Rough figures, taken from calculations and perturbed at random

Q: What does approximate hybrid DFT (HSE06) give for Ca on Zr's site next to Ti on Zr's site in monoclinic ZrO2 (P21/c)?
A: The (3-/2-) triple acceptor level above the valence band is 4.67 eV.

Task: estimate the approximate hybrid DFT (HSE06) result for Ba substituting for Hf (BaHf) in monoclinic HfO₂ (P2₁/c) (remark: the host may rearrange around Ba_Hf(+1); a lower state of Ba_Hf(+1) may be missing; the host may rearrange around Ba_Hf(0)).
Answer: (0/1+) donor level above the valence band 0.57 eV

Task: estimate the approximate hybrid DFT (HSE06) result for Mg on Si's site next to Mg on Si's site in β-Si3N4 (P63/m) (remark: Mg_Si–Mg_Si(-4) may not be converged).
Answer: (4-/3-) transition level above the valence band 3.07 eV

Task: estimate the approximate hybrid DFT (HSE06) result for an Au substitutional next to the vanadium interstitial in diamond cubic Si.
Answer: (1+/2+) double donor level above the valence band 0.53 eV

Task: estimate the approximate hybrid DFT (HSE06) result for the Ga-Y pair (GaAl–YAl) in corundum (Al₂O₃).
Answer: (2-/0) transition level above the valence band 6.85 eV

Q: What does approximate hybrid DFT (HSE06) give for the Ga-N pair (Ga_Al–Nᵢ) in wurtzite AlN?
A: The (3-/1-) transition level above the valence band is 5.08 eV.

Q: What does approximate hybrid DFT (HSE06) give for Ti on In's site next to a vacancy of In in bixbyite In2O3 (Ia-3) (remark: the host may rearrange around Ti_In–v_In(+2); the host may rearrange around Ti_In–v_In(+1))?
A: The (1+/2+) double donor level above the valence band is 0.71 eV.

Task: estimate the approximate hybrid DFT (HSE06) result for Al on C's site next to O on C's site in C (Fd-3m).
Answer: (2-/1-) double acceptor level above the valence band 4.59 eV

Task: estimate the approximate hybrid DFT (HSE06) result for the N-H pair (N_O–Hᵢ) in cubic Y₂O₃.
Answer: (2-/0) transition level above the valence band 4.76 eV

Task: estimate the approximate hybrid DFT (HSE06) result for B on Ga's site next to N on As's site in zinc-blende GaAs (F-43m) (remark: B_Ga–N_As(-2) has rearranged away from the named sites).
Answer: (2-/0) transition level above the valence band 0.87 eV